Calculated results with some random noise added

| Formula | Space group | Case | Method | Remark | Result |
|---|---|---|---|---|---|
| monoclinic HfO2 | - | Sn on Hf's site next to Sr on Hf's site | approximate HSE06 | some electrons of Sn_Hf–Sr_Hf(-4) may be the host's own | thermodynamic charge transition level (-2/-4) from the valence band 4.91 eV |
| bulk hexagonal BN | - | C_N substitution paired with carbon substituting for nitrogen | approximate HSE06 | - | +1/0 thermodynamic level (from VBM) 0.63 eV |
| alpha-quartz SiO2 | P3221 | Ge_Si-Ge_Si complex | approximate HSE06 | Ge_Si–Ge_Si(-2) has rearranged away from the named sites; some electrons of Ge_Si–Ge_Si(-2) may be the host's own; the host may rearrange around Ge_Si–Ge_Si(-2) | transition level above valence band (0/-2) 6.82 eV |
| monoclinic ZrO2 | - | interstitial O | approximate HSE06 | - | location of ε(0/-2) above the valence band edge 2.79 eV |
| HfZrO4 | Pc | Si_Hf-W_Hf pair, an ordered alloy | approximate HSE06 | - | location of ε(+3/+2) above the valence band edge 0.84 eV |
| bixbyite Y2O3 | - | Si on the Y sublattice and the N-on-O substitution side by side | approximate HSE06 | - | transition level above valence band (+1/0) 2.22 eV |
| 4H-carborundum | - | Si on the C site neighboring vanadium replacing Si | approximate HSE06 | - | (3+/2+) charge transition level above the VBM -0.05 eV |
| θ-Al2O3 | - | Mg atom occupying an Al site paired with a V_Al vacancy | approximate HSE06 | Mg_Al–v_Al(-3) may not be converged; Mg_Al–v_Al can rearrange into a lower defect | -2/-3 ionization level above the VBM 2.26 eV |